All results below come from a machine-learned surrogate that estimates what the named method would give; none is a calculation or measurement. Some random noise has been added.

The table lists the surrogate r2SCAN work of separation (relaxed, with the impurity staying on whichever surface gives the lower energy) for Cu(111) in contact with MoSi-ended A15-type Mo3Si(001) across an interface containing H at 0.41 monolayer coverage (remark: not checked against measurements) as about 2.1 J/m².
For the Ru(0001)/C-ended WC(0001) (tungsten carbide structure) interface with an amount of O equivalent to 0.62 ML (remark: not checked against measurements), the interfacial work of separation (both surfaces relaxed, impurity retained by the one that binds it more strongly) at the surrogate r2SCAN level of theory is 1.3 J/m2.
Density functional theory with surrogate r2SCAN puts the dopant segregation energy (positive if the dopant prefers the semiconductor interior to every interface site) for interstitial Al at the interface that Si(001) forms with Er5Si3 (Mn5Si3 type) (remark: an idealized interface) at -2.9 eV.
Next is an interface holding Ti impurities at 6.4e14 cm⁻² between Cu(111) and HfSiO4(100) (zircon structure) (remark: this method failed a lab check: a work of adhesion's change between two substrates), where surrogate r2SCAN+rVV10 puts the relaxed adhesion energy (work per area to split the interface, minimized over which surface keeps the impurity) at 1.67 J/m².
